Estimated by a model fitted to DFT

cobalt distannide (110) [I4/mcm]/calcium iodide (0001) [P-3m1] interface by ML-predicted r²SCAN+rVV10 (remark: this method failed a lab check: work of separation) => work of separation 0.26 J m-2
P63/mmc Ti3Al(0001) on Fm-3m Ir(111) by ML-predicted r²SCAN+rVV10 => work of separation 6.06 J m-2